Machine-learning estimates, not calculations

compound & symmetry & system & method & remark & result \\
\hline
Cu$_2$O & Pn$\bar{3}$m, no. 224 & Sr hopping between interstitial positions, cuprite, charge state +2 & ML-predicted HSE06 & - & migration barrier 0.7 eV \\
theta-Al$_2$O$_3$ & C2/m, no. 12 & Fe interstitial paired with a Zn-for-Al substitution & ML-predicted HSE06 & shallow levels aren't counted & ε(3+/2+) − E$_v$ 0.07 eV \\